Task: estimate the ML-DFT (r2SCAN) result for the orthorhombic AuAl3 (211) surface (Pmmn, orthorhombic).
Answer: work function 4.29 eV

Task: estimate the ML-DFT (r2SCAN) result for the monoclinic Ca6AuN3 (212) surface (P2_1/m, monoclinic).
Answer: work function 2.83 eV

Task: estimate the ML-DFT (r2SCAN) result for the tetragonal indium (112) surface (I4_1/a, tetragonal).
Answer: work function 3.93 eV

Task: estimate the ML-DFT (r2SCAN) result for the cubic NaCo7 (110) surface (Fm-3m, cubic).
Answer: work function 3.59 eV

Task: estimate the ML-DFT (r2SCAN) result for the (102) surface of Sc5Co2Ir (I4/mcm).
Answer: work function 3.33 eV

Q: What does ML-DFT (r2SCAN) give for the hexagonal La9Nb2Si3C3N3 (11-20) surface (P6_3/mmc, hexagonal)?
A: The work function is 2.36 eV.

Task: estimate the ML-r2SCAN+rVV10 result for the orthorhombic ZrW2Ge (010) surface (Cmcm, orthorhombic).
Answer: work function 3.66 eV

Task: estimate the ML-DFT-PBEsol result for the hexagonal Zr2NbGaNi12 (10-17) surface (P-6m2, hexagonal).
Answer: work function 4.57 eV